Compound	Theory	Interface energy E_int [J m⁻²]
interface between AuGa and diamond(110)	ML-r²SCAN	4.05
Ti3Pt5 on O-terminated diamond(001)	ML-r²SCAN	-3.25